ML-HSE predicts that the (021) monoclinic BaSrCu$_{2}$S$_{3}$ surface (P2$_{1}$/m) (from the bulk band edges) has an ionization potential (IP) of 4.30 eV.

ML-HSE gives the (010) monoclinic ThSiPO$_{2}$N$_{3}$ surface (P2$_{1}$/c) (from the bulk band edges) an ionization potential (IP) of 6.45 eV.

ML-HSE predicts that the (211) cubic burnt lime surface (Fm$\bar{3}$m) (from the bulk band edges) has an ionization potential (IP) of 4.91 eV.

ML-r²SCAN predicts that the (110) orthorhombic uranyl dichloride surface (Pnma) (from the bulk band edges) has an ionization potential (IP) of 8.40 eV.

ML-HSE gives the ($\bar{1}$11) triclinic Cu$_{2}$ZnGeTe$_{4}$ surface (P1) (from the bulk band edges) an ionization potential (IP) of 5.18 eV.

ML-HSE gives the (001) surface of C8H8CoP4O2S2 (P21/c) (from the bulk band edges) an ionization potential (IP) of 6.02 eV.

ML-HSE gives the ($\bar{1}$11) triclinic Ga$_{2}$BH$_{4}$NO$_{5}$ surface (P$\bar{1}$) (from the bulk band edges) an ionization potential (IP) of 8.22 eV.

ML-r²SCAN+rVV10 gives the (11-20) surface of Cu3TaS3Se (R3m) (from the bulk band edges) an ionization potential (IP) of 4.84 eV.